ML-r2SCAN+rVV10 predicts that bilayer Cu2P4Se3Cl2 (remark: this method failed a lab check) has a work of adhesion of 0.29 J m-2.
ML-HSE gives the V_Mo defect in Sn2Mo3O8 (space group P63mc) (remark: further charges may be stable) an acceptor level (0/−1) above E_v of 1.1 eV.
ML-r²SCAN gives oxygen in aluminum at 550 K a Gibbs free energy of grain boundary segregation of -0.3 eV.
ML-r²SCAN gives C20H24 (space group R-3) a mean linear CTE at 300 K of 28 ppm/°C.
ML-r²SCAN gives LaGa4FePd3Ru3 (space group Fdd2) a bulk modulus of 155 GPa.
ML-r2SCAN+rVV10 gives CsK2BS3 (space group Pmmn) an electron band mass of 1.6 m_0.
ML-r²SCAN gives the (0001) surface of Ta5Nb2 (space group P6/mmm) a work function Φ of 3.7 eV.
ML-r2SCAN with HSE06 band edges predicts that CoIn2/O-terminated diamond (110) (remark: this method failed a lab check) has a barrier height Φ_Bn of 3.7 eV.